CsTl2ZnCl5 (I4/mcm) by ML-r²SCAN+rVV10 => hole eff. mass 1.20 m_e
BaZn2(VO4)2 (P-1, #2) by ML-r2SCAN => hole eff. mass 7.4 m_e
CsTlGeOSe2 (R-3, #148) by ML-r²SCAN+rVV10 => hole eff. mass 1.50 m_e
K3CdH5 (I4/mcm, #140) by ML-r2SCAN => hole eff. mass 1.49 m_e
RbMoO(PO4)I (P4/nmm) by ML-r²SCAN+U => hole eff. mass 3.14 m_e
RbFeSe2SO7 (P-3, #147) by ML-r²SCAN+U => hole eff. mass 5.4 m_e
UP2O6F2 (Pmn21) by ML-r²SCAN+rVV10 => hole eff. mass 24.8 m_e
BaBi2O6 (P-31m) by ML-r2SCAN => hole eff. mass 5.0 m_e
Pb2HgO2(SO4) (P-1, #2) by ML-r²SCAN+rVV10 => hole eff. mass 2.28 m_e
Ba3Li3ReO8 (P-42m, #111) by ML-r2SCAN => hole eff. mass 3.8 m_e
CrSn2O6 (C2/c, #15) by ML-r²SCAN+U => hole eff. mass 3.7 m_e
K2SrAs4O12 (I-4, #82) by ML-r2SCAN => hole eff. mass 14.9 m_e
Fr2AgFeCl6 (Fm-3m, #225) by ML-r²SCAN+U+rVV10 => hole eff. mass 0.69 m_e
C14H13CuClP5O4 (P21/m, #11) by ML-r²SCAN+rVV10 => hole eff. mass 9.1 m_e
KLaCr2O8 (I-4m2, #119) by ML-r2SCAN => hole eff. mass 5.9 m_e
CuInSiSe4 (I-4, #82) by ML-HSE06 with spin-orbit coupling where it matters, averaged at 300 K, over all directions => HSE06 mean hole effective mass mh* 1.05 m_e
Sr2Ni5As2Os2O20 (P3m1, #156) by ML-r²SCAN+U => hole eff. mass 8.1 m_e
La3Pr3Si2Br10 (C2/m, #12) by ML-r²SCAN+rVV10 => hole eff. mass 2.02 m_e
SrSF (C2/m, #12) by ML-r2SCAN => hole eff. mass 2.41 m_e
Li2MoO3(TeO3) (P21/c, #14) by ML-r2SCAN => hole eff. mass 3.9 m_e
Al9Zn6MoO21 (Cm, #8) by ML-r2SCAN => hole eff. mass 16.2 m_e
Rb2HfIrBr4Cl5 (I4mm, #107) by ML-r²SCAN+rVV10 => hole eff. mass 2.65 m_e
InSe3 (P1, #1) by ML-r2SCAN => hole eff. mass 1.79 m_e
ordered RbNa0.5Li0.5ZrF6 (P4nc, #104) by ML-r2SCAN => hole eff. mass 17.9 m_e